{"formula": "monoclinic Na2TcBr6", "sg": "C2, no. 5", "xc": "ML-r²SCAN+rVV10 shifted to the HSE06 gap", "birefringence at long wavelengths": 0.035}
{"formula": "MgCdIn4Ni4S12", "sg": "P-3m1", "xc": "ML-r²SCAN+rVV10 shifted to the HSE06 gap", "birefringence at long wavelengths": 0.052}
{"formula": "monoclinic CaMgPoO5", "sg": "C2/c, no. 15", "xc": "ML-r²SCAN+U shifted to the HSE06 gap", "birefringence at long wavelengths": 0.062}
{"formula": "tetragonal CuCd14NiO16", "sg": "P4/mmm, no. 123", "xc": "ML-r²SCAN+U shifted to the HSE06 gap", "birefringence at long wavelengths": 0.0245}
{"formula": "hexagonal Si14H16O5", "sg": "P-62c, no. 190", "xc": "ML-r²SCAN+rVV10 shifted to the HSE06 gap", "birefringence at long wavelengths": 0.059}
{"formula": "K3LaU2O9", "sg": "P-3m1", "xc": "ML-r²SCAN shifted to the HSE06 gap + spin-orbit coupling", "birefringence at long wavelengths": 0.0057}
{"formula": "C7H5YO7Se", "sg": "P212121", "xc": "ML-r²SCAN+rVV10 shifted to the HSE06 gap", "birefringence at long wavelengths": 0.157}
{"formula": "YAg(SO4)2", "sg": "R-3", "xc": "ML-r²SCAN shifted to the HSE06 gap", "birefringence at long wavelengths": 0.0132}
{"formula": "triclinic Ta6Ni3Te4Se2O30", "sg": "P-1, no. 2", "xc": "ML-r²SCAN+U shifted to the HSE06 gap", "birefringence at long wavelengths": 0.122}
{"formula": "orthorhombic CaTi2O(NO4)2", "sg": "Pnma, no. 62", "xc": "ML-r²SCAN+U shifted to the HSE06 gap", "birefringence at long wavelengths": 0.133}
{"formula": "Cs2NaInSb2", "sg": "Ibam", "xc": "ML-r²SCAN shifted to the HSE06 gap + spin-orbit coupling", "birefringence at long wavelengths": 0.237}
{"formula": "triclinic CuAu2PSe4", "sg": "P1, no. 1", "xc": "ML-r²SCAN shifted to the HSE06 gap", "birefringence at long wavelengths": 0.32}